These calculated values have been blurred a little, so none is exact.

Note on rhenium in cobalt at 450 K: E_seg,min with approximate r2SCAN is -0.4 eV.
Q: What is the approximate HSE06 (VASP, unrelaxed, k points: 2) change in electron Schottky barrier height for Ga substituting for Ge in plane 4 (site 3, 1 Ge and 3 Si neighbors) at the a-Ti0.50(Si,Ge)0.50/Si0.5Ge0.5 interface, sample 4? A: about 0.58 eV.
For fluorine substituting for oxygen paired with yttrium substituting for germanium (F_{O}–Y_{Ge}) in alpha-quartz GeO2 (P3121) (remark: Y_Ge can rearrange into a lower defect), we find the approximate HSE06 association energy (F_{O}[+1] + Y_{Ge}[-1] -> (F_{O}–Y_{Ge})[0], positive means attraction) to be 1.91 eV.
For a-Pt0.50Si0.50/Si (contact sample 3, dopant: P_Si, plane 4, site 1, NN: 4 Si), the approximate r2SCAN (VASP, relaxed, k points: 4, spin orbit: False) change in electron Schottky barrier height is -1.1 eV.
If you need the free energy of solute segregation to grain boundaries for zinc in tantalum at 800 K, approximate r2SCAN gives -1.0 eV.
Evaluating the E_seg,min for Pb in Co at 500 K with approximate r2SCAN gives -1.44 eV.
Method: approximate HSE06; property: association energy (C_{O}[+3] + Hf_{Zr}[0] -> (C_{O}–Hf_{Zr})[+3], positive means attraction); structure: carbon substituting for oxygen paired with hafnium substituting for zirconium (C_{O}–Hf_{Zr}) in monoclinic ZrO2 (P21/c); value: about -0.20 eV.
The short answer is that the approximate r2SCAN interface segregation energy E_seg with respect to bulk Si for GaP on Si(001) with As incorporated on Si sites at the interface (1.69×10¹⁴ per cm²) is -0.07 eV.
System: the NiTe2–1L-h-BN interface; functional: approximate r2SCAN+rVV10 with HSE06 band edges; Schottky barrier Φ_n: 3.40 eV.
Checked the approximate r2SCAN+rVV10 with HSE06 band edges conduction band discontinuity ΔE_c (positive if higher in Mg2Si) for Mg2Si(110) on AgInSe2(101) and got 0.64 eV.
Within the approximate r2SCAN approximation, the metastable charge-state transition level (+2/+1) referenced to the VBM for Hf on La's site next to N on O's site in hexagonal La2O3 (P-3m1) takes the value about 1.3 eV.
For Hf on Al's site next to Zn on Al's site in wurtzite AlN (P63mc), the approximate PBE0 charge-state transition level (0/-1) referenced to the VBM is about 6.11 eV.
The approximate r2SCAN+rVV10 with HSE06 band edges number for the conduction band discontinuity ΔE_c (positive if higher in TlAlF4) of TlAlF4(001) on B6As(10-11) is 0.58 eV.
For MgF2(101) on AlTaO4(001), the valence band discontinuity ΔE_v (positive if higher in MgF2) at the approximate r2SCAN+rVV10 with HSE06 band edges level of theory is about -2.71 eV.
Turning to cubic ZrO2(111) on CaSO4(100), the approximate r2SCAN+rVV10 with HSE06 band edges valence band discontinuity ΔE_v (positive if higher in ZrO2) amounts to 0.49 eV.
The approximate r2SCAN+rVV10 with HSE06 band edges number for the conduction band discontinuity ΔE_c (positive if higher in WSSe) of 1L-WSSe/1L-Mo0.25W0.75S2 is 0.30 eV.
